| Formula | Space group | System | Functional | Result |
|---|---|---|---|---|
| Zr-Au-Zn compound ZrAuZn3 | P21/m | - | ML-r2SCAN | plasmonic quality factor −ε1/ε2 at 633 nm 0.08 |
| strontium zirconium selenide (Sr2ZrSe4) | Pbam | - | ML-r2SCAN+rVV10 | predicted volume deformation potential of the band gap aV 2.35 eV |
| Sr3SiO5 | P63mc | at 300 K | ML-r2SCAN | anharmonic linewidth/frequency (heat-capacity-weighted, %) 3.10 |
| Mg2Si5P8 | Cc | - | ML-r2SCAN | abs(dh) 0.58 pC/N |